Approximate values from a learned model (not calculations):

1. Hf₂Pd₈Au (C2/m, monoclinic): ML-DFT-r2SCAN predicted band gap 0.00 eV
2. Cm ScAl₃N₄(010) [wurtzite (11-20)] with a R3̄m Bi(011̄2) overlayer: ML-r²SCAN+rVV10 (remark: this method failed a lab check) work of separation per unit area 0.61 J m⁻²
3. Ca3TiNb4O15 (C2221): ML-DFT-HSE06 predicted band gap 4.06 eV
4. Cu₂CdSeS₄ (Pmn2₁, orthorhombic): ML-HSE06, on the structure from r²SCANh HSE06 electronic dielectric constant 7.43